Ba6CaBr14 in R-3 was studied in ML-r2SCAN, where its atomization energy per atom equals 4.07 eV/atom.
Within ML-r2SCAN+U, triclinic Cr2ZnNb4MnO15 in P1 is found to have a Debye sound velocity v_D of 4.06 km/s.